Surrogate-model predictions for materials that may not exist.

Q: What does ML-r2SCAN meta-GGA give for rhombohedral Cd3IrO6 (space group R-3c, rhombohedral)?
A: The mean electron mass is 3.4 m_e.

Q: What does ML-r2SCAN meta-GGA give for MgPd5Al6 (space group Cmmm) (remark: without LO-TO splitting)?
A: The top optical phonon is 355 cm-1.